# A fitted model's guesses for materials that may not exist (not calculations)

We ran ML-r2SCAN+rVV10 on Ga₂AsPbAu₂Se₄S₃ in C2/c and found that its vibrational Helmholtz energy A_vib at 600 K is -192 meV atom⁻¹.